Surrogate-model predictions

Mo_int in charge state +2 in TiO2 [P42/mnm] (rutile) was studied in ML-predicted r2SCAN, where its long-range migration barrier equals 1.62 eV.
Within surrogate HSE06, vacancy-mediated Si diffusion in Al2O3 [C2/m] (θ-phase, on O's site, paired with a vacancy of O, charge 0) is found to have a migration barrier of 3.31 eV.
S migration by the vacancy mechanism in NiSi2 [Fm-3m] (fluorite-type, on Ni's site, paired with a vacancy of Ni) was studied in surrogate r2SCAN, where its migration barrier equals 2.88 eV.
Within estimated r2SCAN, Br(i)(+1) in La2O3 (hexagonal) is found to have a migration barrier of 0.96 eV.
Within ML-r2SCAN, B substituting Zn and migrating via a Zn vacancy with charge -1 in ZnO [P63mc] (wurtzite) is found to have a migration barrier of 1.97 eV.
Tantalum hopping via vacancies in AlN [P63mc] (wurtzite, on Al's site, paired with a vacancy of Al, charge -2) was studied in ML-HSE06, where its diffusion barrier equals 2.84 eV.
P-site I with an adjacent P vacancy, q = +3 in InP (zinc-blende) was studied in estimated r2SCAN, where its kinetic barrier to long-range diffusion equals 2.34 eV.
Within surrogate HSE06, H atom at an interstitial site in the +1 charge state in SiO2 [P3221] (α-quartz) is found to have a migration energy of 0.5 eV.
Within ML-estimated HSE06, Ta_Zn–V_Zn pair carrying total charge +1 in ZnSe [F-43m] (zinc-blende) is found to have a migration barrier of 1.78 eV.
Diffusing Sn interstitials in the +2 charge state in zinc-blende ZnTe was studied in surrogate r2SCAN, where its migration barrier equals 0.97 eV.
Migration of interstitial Mo in C [Fd-3m] (diamond-cubic, charge +1) was studied in ML-predicted r2SCAN, where its long-range migration barrier equals 3.31 eV.
Within estimated r2SCAN, vacancy-mediated Se diffusion in AlAs [F-43m] (zinc-blende, on As's site, paired with a vacancy of As, charge +2) is found to have a long-range migration barrier of 2.51 eV.
Within ML-estimated r2SCAN, La_Au + V_Au complex in fcc Au is found to have an energy barrier for diffusion (excluding formation) of 1.86 eV.
Interstitially diffusing N with charge -3 in SrTiO3 [I4/mcm] (tetragonal) was studied in estimated r2SCAN, where its long-range migration barrier equals 1.64 eV.
Aluminum hopping via vacancies in CoSi2 [Fm-3m] (fluorite-type, on Si's site, paired with a vacancy of Si) was studied in ML-r2SCAN, where its hopping barrier for long-range diffusion equals 2.21 eV.
Within surrogate r²SCAN, vanadium hopping between interstitial positions in fluorite-type calcium fluoride [#225] (5+ charge state) is found to have a migration barrier of 2.57 eV.
W on interstitial sites with charge +4 in rutile GeO2 was studied in ML-predicted HSE06, where its hopping barrier for long-range diffusion equals 2.03 eV.
Within ML-predicted r2SCAN, the Ta interstitial carrying total charge +5 in zircon, ZrSiO4 is found to have a rate-limiting migration barrier of 1.13 eV.
Interstitial selenium diffusion in Ga2O3 [C2/m] (β-phase, charge +2) was studied in ML-estimated r2SCAN, where its rate-limiting migration barrier equals 0.58 eV.
Within ML-HSE06, Sr on interstitial sites [+2] in HfZrO4 [Pc] (ordered ferroelectric) is found to have an energy barrier for diffusion (excluding formation) of 2.05 eV.
Within estimated HSE06, interstitial Ga atoms with charge -1 in YF3 (orthorhombic) is found to have a rate-limiting migration barrier of 0.65 eV.
Within estimated r2SCAN, the Se interstitial in charge state -2 in GaSb (zinc-blende) is found to have a diffusion barrier of 1.15 eV.
Mobile interstitial W, q = +6 in SnO [P4/nmm] (tetragonal) was studied in surrogate r2SCAN, where its activation energy for migration equals 1.56 eV.
Within ML-HSE06, Ta_int, q = +1 in WS2 (bulk 2H) is found to have a migration barrier of 1.54 eV.
Interstitial S atoms carrying total charge +2 in garnet Y3Al5O12 was studied in surrogate HSE06, where its rate-limiting migration barrier equals 1.3 eV.
P migration by the vacancy mechanism in Cu [Fm-3m] (fcc, on Cu's site, paired with a vacancy of Cu) was studied in ML-predicted r2SCAN, where its energy barrier for diffusion (excluding formation) equals 0.9 eV.
Within ML-r2SCAN, the +2 state of the Ca_C–V_C complex in 3C-SiC is found to have an energy barrier for diffusion (excluding formation) of 5.28 eV.
Si-site Pd with an adjacent Si vacancy carrying total charge +2 in silicon was studied in ML-predicted r2SCAN, where its energy barrier for diffusion (excluding formation) equals 1.54 eV.
Within ML-predicted r2SCAN, Br(Ir) diffusing via V(Ir) in fcc Ir is found to have a migration barrier of 1.98 eV.
Within ML-HSE06, diffusing Zr interstitials [+1] in zinc-blende GaP is found to have a migration barrier of 1.99 eV.
Within ML-HSE06, Ca on interstitial sites with charge +2 in LiTaO3 (rhombohedral) is found to have an activation energy for migration of 1.85 eV.
Cr atom at an interstitial site in the +4 charge state in GaN [P63mc] (wurtzite) was studied in ML-estimated r2SCAN, where its activation energy for migration equals 1.72 eV.